Estimates, from a fitted model

For each compound: ML-estimated cell parameter a [ångströms]; ML-estimated indentation hardness [GPa]
cesium potassium indium chloride Cs2KInCl6 (No. 225) = 11.06 0.73
Mg0.12Cd0.88CO3 (No. 167) = 5.145 2.9
TbCdSi (P63/mmc) = 5.273 3.9
TbOF (No. 225) = 4.136 6.2
potassium tin chloride K3SnCl6 (No. 163) = 9.09 0.77
nickel iridium selenide Ni1.49Ir0.51Se (No. 189) = 6.198 3.4
barium ytterbium oxide BaYbO3 (No. 185) = 6.292 6.5
Yb1.58La0.42C2O7 (Fd-3m) = 10.29 7.4
CdCs5F15Ni4 (P63/mmc) = 6.263 2.1
ZnZr4N8H6 (No. 88) = 7.17 7.7
CaGaGe0.9Sn0.1H (P3m1) = 4.284 3.8
NaSiMo2H4O9 (No. 132) = 7.27 4.9
Cr-Ni compound CrNi3 (No. 139) = 3.527 2.0
Sm-Fe-Mo compound SmFe9.73Mo2.27 (No. 139) = 8.43 9
lanthanum ytterbium gold antimonide La0.95Yb0.05Au0.913Sb2 (No. 129) = 4.497 2.1
SmAsTeO6 (P-31c) = 5.411 5.7